Predictions of a model fitted to DFT for possibly hypothetical materials (not first-principles results).

Compound  Symmetry  Method  Result
Be4CdO5  No. 36  ML-r2SCAN, quasi-harmonic to first order  direction-averaged linear expansion coefficient αL(300 K) computed with the r2SCAN functional 6.0 ppm/K
Ba3Sc2TaO9  P-3m1  ML-r2SCAN  αV/3 at room temperature 10.1 ppm/K